ML-r2SCAN+rVV10 with HSE06 band edges predicts that GeS monolayer/CoSi$_{2}$(111) (remark: this method failed a lab check) has a barrier height Φ$_{Bn}$ of 1.29 eV.

ML-r2SCAN+rVV10 with HSE06 band edges predicts that WSSe monolayer (Se side down)/Zr(0001) (remark: this method failed a lab check) has a barrier height Φ$_{Bn}$ of 0.73 eV.

ML-r2SCAN+rVV10 with HSE06 band edges predicts that monolayer α-In2Se3 (octahedral In down) on Ca2N (remark: this method failed a lab check) has a barrier height Φ$_{Bn}$ of -0.22 eV.

ML-r2SCAN+rVV10 with HSE06 band edges predicts that monolayer BiOBr on Cu(111) (remark: this method failed a lab check) has a barrier height Φ$_{Bn}$ of -0.41 eV.

ML-r2SCAN+rVV10 with HSE06 band edges gives monolayer WS2 on ZrSiTe (remark: this method failed a lab check) a barrier height Φ$_{Bn}$ of 1.14 eV.

ML-r2SCAN+rVV10 with HSE06 band edges gives MoSSe monolayer (S side down)/Nb$_{2}$CS$_{2}$ (remark: this method failed a lab check) a barrier height Φ$_{Bn}$ of 1.20 eV.

ML-r2SCAN+rVV10 with HSE06 band edges gives MoS$_{2}$ monolayer/Tl(10-10) (remark: this method failed a lab check) a barrier height Φ$_{Bn}$ of 0.24 eV.

ML-r2SCAN+rVV10 with HSE06 band edges predicts that MoSSe monolayer (S side down)/In(001) (remark: this method failed a lab check) has a barrier height Φ$_{Bn}$ of 0.26 eV.

ML-r2SCAN+rVV10 with HSE06 band edges gives GeS monolayer/ZrN(100) (remark: this method failed a lab check) a barrier height Φ$_{Bn}$ of 0.38 eV.

ML-r2SCAN+rVV10 with HSE06 band edges predicts that WS$_{2}$ monolayer/HfN(100) (remark: this method failed a lab check) has a barrier height Φ$_{Bn}$ of 0.29 eV.

ML-r2SCAN+rVV10 with HSE06 band edges predicts that BiOI monolayer/Nb$_{2}$CS$_{2}$ (remark: this method failed a lab check) has a barrier height Φ$_{Bn}$ of 0.89 eV.

ML-r2SCAN+rVV10 with HSE06 band edges gives monolayer InSe on Os(0001) (remark: this method failed a lab check) a barrier height Φ$_{Bn}$ of 0.74 eV.

ML-r2SCAN+rVV10 with HSE06 band edges gives MoSSe monolayer (Se side down)/MoSi$_{2}$(110) (remark: this method failed a lab check) a barrier height Φ$_{Bn}$ of 0.65 eV.

ML-r2SCAN+rVV10 with HSE06 band edges predicts that PbI$_{2}$ monolayer/Au(111) (remark: this method failed a lab check) has a barrier height Φ$_{Bn}$ of 0.28 eV.

ML-r2SCAN+rVV10 with HSE06 band edges predicts that monolayer BiOBr on VS2 (remark: this method failed a lab check) has a barrier height Φ$_{Bn}$ of 0.79 eV.

ML-r2SCAN+rVV10 with HSE06 band edges predicts that BiOCl monolayer/Ta(111) (remark: this method failed a lab check) has a barrier height Φ$_{Bn}$ of -0.59 eV.